Estimates, from a fitted model

For each compound: ML-estimated atomic volume [Å³]; ML-estimated highest optical mode frequency [cm⁻¹]; ML-estimated formation enthalpy per atom [eV per atom]
SrBiF5 [P21/c] | 14.6, 450, -3.15
Ca-Rh-Pt compound CaRh₂Pt₃ | 17.1, 250, -0.40
NdCuDy₅O₁₀ (neodymium copper dysprosium oxide) | 13.3, 660, -3.48
EuPdI₃ (europium palladium iodide) | 35, 170, -1.28
In₀.₉₉Al₀.₀₁P₃ (indium aluminum phosphide) | 20, 450, -0.16
PdO2C3H6N4 | 10.8, 3500, -0.23
Lu-Sn-Pd compound LuSnPd | 21, 200, -0.93
rhombohedral MgIr₀.₉Rh₀.₁Br₆ (magnesium iridium rhodium bromide) [R3̄] | 28, 300, -0.81
ScAs₂Li₅O₉ | 10.9, 900, -2.39
PbCo₂Zr₂O₈F₂ | 12.1, 770, -2.43
Li₃Nd₂Rh₃O₉ (lithium neodymium rhodium oxide) | 11.2, 640, -2.15
RbBi2Cl7 | 29, 270, -1.30
Ca₄Ba₃B₃O₉F₅ | 13.8, 1300, -3.49
Bi2Y6Sn | 29, 180, -0.79
GaNaS₂O₆ | 12.9, 1100, -1.72
PbMo₆Se₈ | 21, 310, -0.56
K₂Se₂Br₀.₂Cl₀.₈O₇ | 17.8, 910, -1.26
AlHC₃ClO₂ | 13.4, 3100, -1.06
Li4YF8 | 10.4, 530, -3.54
Br₃Ce₃Ir | 30, 210, -1.61
monoclinic ReCsBr₄O₂ [P2₁/c] | 30, 790, -1.19
HoCuP₂ (holmium copper phosphide) | 16.8, 330, -0.96
NaZnH₃ (sodium zinc hydride) | 12.0, 1600, -0.17
HgAs (mercury arsenide) | 24, 220, 0.02